Properties predicted by machine learning for materials that may not exist (not simulated directly):

With ML-r²SCAN, we obtain for monoclinic Pd3ZnLa2Ca4 in C2/m, No. 12 a rigidity modulus of 14.4 GPa.